{"compound": "Cu15CoAs6O34", "space_group": "Pc", "method": "ML-r2SCAN+U", "heat of formation [eV per atom]": -0.97}
{"compound": "PbSr3S4", "space_group": "R-3m", "system": "S vacancy diffusion, ion charge: -2, path: the easiest", "method": "ML-r2SCAN on a learned potential's paths", "Em [eV]": 1.46}
{"compound": "junction between InAs and AlGaAs (Al content 37.5%) on GaAs(001)", "method": "ML-HSE06 + SOC", "remark": "this method failed a lab check", "VBM of InAs relative to Al0.375Ga0.625As [eV]": 0.55}
{"compound": "As in Ni at 750 K", "method": "ML-r2SCAN", "free energy change per solute atom on segregation from the bulk to grain boundaries [eV]": -0.62}
{"compound": "Mn6CoS15", "space_group": "Im-3m", "system": "V_{S}⁰ center, S-rich regime", "method": "ML-r2SCAN+rVV10", "defect formation enthalpy ΔHf [eV]": 0.80}
{"compound": "(210) NbNa3O4 surface", "space_group": "Pmn2_1", "method": "ML-r2SCAN", "ionization potential [eV]": 5.43}
{"compound": "Co4AlN5", "space_group": "I-4", "system": "(110) surface", "method": "ML-r2SCAN", "work function Φ [eV]": 4.99}
{"compound": "amorphous Ga86Sc14 oxide", "method": "an ML model of a learned potential", "volumetric mass density [g/cc]": 4.23}
{"compound": "VN(100)/UO3(100) interface, lattice match 3", "method": "ML-r2SCAN+rVV10 with HSE06 band edges", "remark": "this method failed a lab check", "Schottky barrier Φn [eV]": 0.37}
{"compound": "Li6PO5I", "space_group": "Cc", "method": "ML-r2SCAN", "bulk modulus B [GPa]": 51.6}
{"compound": "Nb2BaO4", "space_group": "P6_3/mmc", "method": "ML-r2SCAN", "bulk modulus B [GPa]": 156}
{"compound": "C10H6O2S2", "space_group": "P21/c", "method": "ML-HSE06", "optical permittivity ε_opt": 3.45}